Properties predicted by machine learning for real and hypothetical materials (not first-principles results):

We ran ML-r2SCAN on amorphous Fe0.87B0.09Co0.04 alloy (remark: a learned potential made the glass) and found that its mean coordination is 12.5.
When amorphous Co0.69Pd0.31 alloy is calculated with ML-r2SCAN (remark: a learned potential made the glass), the mean coordination is 12.1.